Estimates from a network trained on simulations (not first-principles results):

When H36C30SeN2Cl2O7 (P-1) is calculated with ML-r²SCAN+D4, the estimated VBM–CBM gap is 2.7 eV.

We ran ML-r²SCAN+rVV10 on CsInTi2O6 (F-43m) and found that its estimated VBM–CBM gap is 3.9 eV.